Estimated by a model fitted to DFT

Compound, Theory, Work of separation [J/m²]
gold(111) deposited on vanadium dihydride (111), ML-r²SCAN+rVV10, 2.4